Surrogate-model predictions for materials that may not exist:

We ran ML-r²SCAN on amorphous Zn67Sn18Ge15 oxide (remark: a learned potential made the glass) and found that its static relative permittivity ε$_{r}$ is 12.9.

When ML BiOI contacted by graphite is calculated with ML-r²SCAN+rVV10 with HSE06 band edges (remark: this method failed a lab check), the n-type SBH is -0.15 eV.

We ran ML-r²SCAN on Cu$_{2}$Pd$_{5}$P [Pnma, no. 62] and found that its plasma energy ħω_p is 3.59 eV.

When ML WSSe (S side down) contacted by RuAl(110) is calculated with ML-r²SCAN+rVV10, the unrelaxed work of separation W$_{sep}$ is 1.39 J/m².